Values estimated by a neural network for known or invented materials

According to ML-r2SCAN meta-GGA, Fe2RhMoP2 (Pmc21) has a heat of formation of -0.5 eV per atom.
At the ML-r2SCAN meta-GGA level, a (010) slab of C8H5BrN4 (P21/c, no. 14) (from the bulk band edges) shows a valence band maximum below the vacuum level of 6.1 eV.